Estimated by a model fitted to DFT

trigonal HfSe2 (0001) with a cubic NbN (100) overlayer by ML-estimated r2SCAN+rVV10 (remark: this method failed a lab check: work of separation) -> work of separation 1.2 J m⁻²
orthorhombic BaMgF4 (010) with a rhombohedral LiCoO2 (10-14) overlayer by ML-estimated r2SCAN+rVV10 -> work of separation 0.86 J m⁻²
B-type pentoxide-type Ta2O5 (100) covered by Ga (010) by ML-estimated r2SCAN+rVV10 (remark: this method failed a lab check: a work of adhesion's change between two substrates) -> work of separation 0.67 J m⁻²
tetragonal RuO2 (100) with a cubic HfC (100) overlayer by ML-estimated r2SCAN+rVV10 -> work of separation 2.12 J m⁻²
C2/m Y2Si2O7(110) on Fm-3m GeTe(100) by ML-estimated r2SCAN+rVV10 -> work of separation 0.42 J m⁻²
hexagonal Co (10-10) with a cubic BaMoO3 (100) overlayer by ML-estimated r2SCAN+rVV10 -> work of separation 2.59 J m⁻²
hexagonal Ta2GaC (0001) with a cubic Cr3Si (111) overlayer by ML-estimated r2SCAN+rVV10 -> work of separation 5.74 J m⁻²
C40-type TaSi2 (11−21) covered by NiAl (110) by ML-estimated r2SCAN+rVV10 (remark: this method has passed no lab check, and failed one on pairs that react) -> work of separation 3.07 J m⁻²
Imm2 Cu2GeTe3(010) on Fm-3m GeTe(110) by ML-estimated r2SCAN+rVV10 (remark: this method failed a lab check: work of separation) -> work of separation 0.68 J m⁻²
trigonal boria-type B2O3 (01−11) covered by Pb (001) by ML-estimated r2SCAN+rVV10 (remark: this method failed a lab check: a work of adhesion's change between two substrates) -> work of separation 0.26 J m⁻²
Al(111) on SrHfO3(001) (orthorhombic perovskite structure) by ML-estimated r2SCAN+rVV10 (remark: this method failed a lab check: a work of adhesion's change between two substrates) -> work of separation 1.2 J m⁻²
cubic Rb2S (111) with an orthorhombic IrSi (101) overlayer by ML-estimated r2SCAN+rVV10 (remark: this method failed a lab check: work of separation) -> work of separation 0.48 J m⁻²
Im-3m Na(110) on Fd-3m Ge(100) by ML-estimated r2SCAN+rVV10 (remark: this method failed a lab check: work of separation) -> work of separation 1.66 J m⁻²
hexagonal Zr (0001) with a rhombohedral Mo3Te4 (11-20) overlayer by ML-estimated r2SCAN+rVV10 -> work of separation 2.18 J m⁻²
hexagonal Mg (0001) with a hexagonal MgB2 (10-11) overlayer by ML-estimated r2SCAN+rVV10 -> work of separation 1.61 J m⁻²
FeB-type ZrSi (210) covered by Y (0001) by ML-estimated r2SCAN+rVV10 (remark: this method has passed no lab check, and failed one on pairs that react) -> work of separation 2.5 J m⁻²
I4/mcm Co2B(110) on Immm V3B4(001) by ML-estimated r2SCAN+rVV10 -> work of separation 5.02 J m⁻²
hexagonal Mo2GaC (10-12) with a hexagonal TaB2 (10-11) overlayer by ML-estimated r2SCAN+rVV10 -> work of separation 2.7 J m⁻²
Cmcm NiB(010) on R-3m Ca2PI(10-14) by ML-estimated r2SCAN+rVV10 (remark: this method failed a lab check: work of separation) -> work of separation 1 J m⁻²
TiO2 (001) (brookite type) covered by Li (110) by ML-estimated r2SCAN+rVV10 (remark: this method failed a lab check: a work of adhesion's change between two substrates) -> work of separation 2.14 J m⁻²
hexagonal Be (0001) with an orthorhombic HfGe2 (010) overlayer by ML-estimated r2SCAN+rVV10 -> work of separation 2.77 J m⁻²
cubic TmTl (111) with a hexagonal AuSn (0001) overlayer by ML-estimated r2SCAN+rVV10 -> work of separation 2.75 J m⁻²
hexagonal GaN (10-10) with an orthorhombic CrB (111) overlayer by ML-estimated r2SCAN+rVV10 (remark: this method failed a lab check: work of separation) -> work of separation 2.29 J m⁻²
rhombohedral NaN3 (01-12) with a tetragonal HfSiO4 (101) overlayer by ML-estimated r2SCAN+rVV10 -> work of separation 1.21 J m⁻²